Machine-learning estimates, not calculations

| Crystal | Functional | Remark | Interfacial work of separation [J/m^2] |
|---|---|---|---|
| cubic Ni3Ge(110) on cubic ZrO2(110) | ML-predicted r2SCAN+rVV10 | this method failed a lab check: work of separation | 2.9 |
| rhombohedral RbLuSe2(10-14) on perovskite LaLuO3(111) | ML-predicted r2SCAN+rVV10 | - | 1.1 |
| α-B6O(0001) on grossite CaAl4O7(100) | ML-predicted r2SCAN+rVV10 | - | 1.8 |
| cubic PbSe(100) on tetragonal InGaSb2(112) [zincblende (110)] | ML-predicted r2SCAN+rVV10 | - | 0.4 |
| P4/mbm Mo3B2(110) on Pnma TiB(210) | ML-predicted r2SCAN+rVV10 | - | 5.4 |
| P6/mmm La10Si8O3(10-10) on I4/mmm Pa(110) | ML-predicted r2SCAN+rVV10 | - | 2.5 |
| antifluorite Ir2P(100) on cubic K2Pt(110) | ML-predicted r2SCAN+rVV10 | this method failed a lab check: work of separation | 1.7 |
| hexagonal LaZn5(0001) on delafossite PtCoO2(0001) | ML-predicted r2SCAN+rVV10 | - | 5.2 |
| tetragonal BaTiO3(100) on cubic Mg2Sn(110) | ML-predicted r2SCAN+rVV10 | - | 1.2 |
| tetragonal NbPd3(101) on bcc Ra(110) | ML-predicted r2SCAN+rVV10 | - | 2.4 |
| rock-salt KF(100) on rhombohedral LiRhO2(10-14) | ML-predicted r2SCAN+rVV10 | - | 0.6 |
| bcc Ta(110) on tetragonal TiAl3(112) | ML-predicted r2SCAN+rVV10 | - | 3.9 |